# Learned estimates of DFT results for known or invented materials (not simulated directly)

Within ML-r2SCAN+rVV10, amorphous Ni54Mg46 oxide (remark: a learned potential made the glass) is found to have a formation energy of -2.10 eV/atom.
In₂ZnRbP₃ (space group Ama2) was studied in ML-r2SCAN meta-GGA, where its hole mass equals 0.53 m_e.
an amorphous SiO₂/HfO₂ stack with an oxide layer whose cations are 75% uranium and 25% gallium was studied in ML-r2SCAN meta-GGA (remark: a learned potential made the glass; this method failed a lab check; the HfO2 is largely crystalline), where its threshold shift equals -0.130 V.
A (111̄) slab of Sn₃Cu₄Be₂As₇P₇ (space group P2) was studied in ML-r2SCAN meta-GGA, where its ionization potential equals 4.96 eV.
amorphous Zr73La27 oxynitride with 5% N was studied in ML-r2SCAN+rVV10 (remark: a learned potential made the glass), where its Young's modulus equals 118 GPa.
VP₂O₆ (space group C2/c) was studied in ML-r2SCAN and r2SCAN+rVV10, where its static permittivity equals 5.46.
Within ML-r2SCAN with HSE06 band edges, Si at the In position in ordered In₀.₁₂₅Al₀.₈₇₅N (space group Cm) (remark: further charges may be stable) is found to have a transition level above valence band (+1/0) of 4.44 eV.
A neutral N vacancy defect in HfNbZrN (space group P3̄m1) (under nitrogen-rich conditions) was studied in ML-r2SCAN meta-GGA, where its defect formation energy equals 4.36 eV.
Os(0001)/rock salt-type ZrN(001) was studied in ML-r2SCAN+rVV10 (remark: this method failed a lab check), where its work of separation equals 3.54 J/m².
Within ML-r2SCAN+rVV10, Pnnm RuSb2(010) on P42/mnm TaO2(110) (remark: this method failed a lab check) is found to have a work of separation of 0.94 J/m².
Within ML-r2SCAN+rVV10, a (001) slab of InZn₂AgSe₄ (space group I4̄2m) is found to have an ionization potential of 5.63 eV.
P42/mnm NiF2(101) on I41/amd ZrSiO4(110) was studied in ML-r2SCAN+rVV10 with HSE06 band edges, where its valence offset (film less substrate) equals 0.24 eV.
Within ML-r2SCAN with hybrid band edges, a-Lu₀.₆Hf₀.₄O₁.₇ in contact with GaN (remark: a learned potential made the glass; this method failed a lab check) is found to have an electron barrier of 1.64 eV.
amorphous Ga70Ta30 oxynitride with 20% N was studied in ML-r2SCAN meta-GGA (remark: a learned potential made the glass), where its formation energy equals -2.14 eV/atom.
HfMo2 on BP(001) was studied in ML-r2SCAN with HSE06 band edges (remark: this method failed a lab check), where its electron barrier equals 0.94 eV.
Within ML-r2SCAN+rVV10, a (113) slab of AgYSrTeSe₂ (space group Cmcm) is found to have an ionization potential of 4.71 eV.
P-6m2 MoC(10-11) on P-3m1 BaMg2P2(0001) was studied in ML-r2SCAN+rVV10 with HSE06 band edges (remark: this method failed a lab check), where its electron barrier equals 0.13 eV.
TiN(001)/K-terminated cubic perovskite-type KMgF₃(001) was studied in ML-r2SCAN+rVV10 with HSE06 band edges, where its electron barrier equals 3.04 eV.
Ba3Te2S (space group P-3m1) was studied in ML-vdW-DF-cx, where its predicted band gap equals 1.47 eV.
Ti₂HgCaO₆ (space group Cmcm) was studied in ML-r2SCAN meta-GGA (remark: without LO-TO splitting), where its top optical phonon equals 802 cm⁻¹.
Within ML-r2SCAN meta-GGA, Li2CaLa2Ga3Pt3 (space group Pnma) is found to have a shear modulus of 23.3 GPa.
Within ML-r2SCAN meta-GGA, the (131) surface of TiNbOs (space group Cmcm) is found to have an adsorption energy of F by r2SCAN of -2.38 eV.
Within ML-HSE06 hybrid DFT, AuNiF₆ (space group P1̄) is found to have a predicted band gap of 2.06 eV.
Within ML-r2SCAN with HSE06 band edges, W₂B on Cd₂SeTe(001) (remark: this method failed a lab check) is found to have an electron barrier of 0.02 eV.
Within ML-DFT (PBEsol), a (112̄1) slab of Rh₃Ca₂Sr (space group P6/mmm) is found to have a surface energy of 1.07 J/m².
Within ML-r2SCAN with hybrid band edges, a-GaO₀.₃₃N₀.₇₈ in contact with 4H-SiC (remark: a learned potential made the glass; this method failed a lab check) is found to have an electron barrier of -1.13 eV.
TaSc₃O₇ (space group C222₁) was studied in ML-r2SCAN meta-GGA, where its electronic permittivity by r2SCAN equals 4.62.
Within ML-r2SCAN meta-GGA, Cr₄Mg₃Ca (space group R3̄m) is found to have a shear modulus of 29.5 GPa.
cubic LiZn(100) deposited on orthorhombic Mo₂C(010), lattice match 2 was studied in ML-r2SCAN+rVV10 (remark: this method failed a lab check), where its work of separation equals 3.15 J/m².
amorphous B54Si46 oxynitride with 43% N was studied in ML-r2SCAN+rVV10 (remark: a learned potential made the glass), where its density equals 2.22 g/cm³.
Ce(111) on MoSi-ended Mo3Si(001) (A15 structure) was studied in ML-r2SCAN+rVV10 (remark: this method failed a lab check), where its work of separation equals 3.44 J/m².
Ni₂CuTl₃Cs₃F₁₈ (space group Pbcn) was studied in ML-r2SCAN meta-GGA, where its mean electron mass equals 0.95 electron masses.